Estimated by a model fitted to DFT

zinc-blende SiGe, extra Be atom between lattice sites immediately neighbouring one F atom in an interstitial position, an ordered alloy; ML-HSE06 (remark: shallow levels aren't counted); +1/-1 thermodynamic level (from VBM) 0.78 eV